Nb3Ge [Pm-3n], (310) surface by ML-r2SCAN+rVV10 => E_surf 2.42 J/m^2
O8Si3Ti [P1], Si_Ti + Ti_Si antisite pair, charge: 0 by ML-DFT-r2SCAN => swap energy ΔE_swap for two nearby atoms 1.17 eV
B4Co3Mn [Pm] by ML-DFT-r2SCAN => shear modulus G 155 GPa
Al2O3–HfO2–La2O3 glass (59.3 mol% Al2O3, 30.5 mol% HfO2, 10.2 mol% La2O3) by ML-r2SCAN with HSE06's shift (remark: a learned potential made the glass; this method failed a lab check) => estimated band gap energy by the Tauc method 6.07 eV
C22Li38N2O6S2 [P-1] by ML-r2SCAN+rVV10 => average electron effective mass 1.67 m_e
NaPO3 [P-1], (100) surface, from the bulk band edges by ML-DFT-r2SCAN => E_vac − E_VBM 7.12 eV
Ni(001) on K-ended KMgF3(001) (cubic perovskite structure) by ML-r2SCAN+rVV10 with HSE06 band edges => ΦBn 5.58 eV
AgInMgTe3 [C2221], V_{Ag} defect, defect formation energy minimized over growth conditions by ML-r2SCAN+rVV10 with HSE06 band edges (remark: further charges may be stable) => energy of defect formation with the Fermi level at the gap centre 0.24 eV
Hf2GeAg [R-3m] by ML-DFT-r2SCAN => estimated band gap 0.00 eV
P4132 Ta3Al2C(100) on Pna21 MgGeN2(010), fit 3 by ML-r2SCAN+rVV10 with HSE06 band edges (remark: this method failed a lab check) => ΦBn 1.50 eV
Ta2O5–Y2O3–HfO2 glass (43.9 mol% Ta2O5, 18.7 mol% Y2O3, 37.4 mol% HfO2) by ML-r2SCAN+rVV10 (remark: a learned potential made the glass) => formation energy per atom -3.38 eV per atom
P63/mmc Nb2GaC(0001) on P-3m1 SrMg2Sb2(0001) by ML-r2SCAN+rVV10 (remark: this method failed a lab check) => ideal work of separation (W_sep) 2.11 J/m^2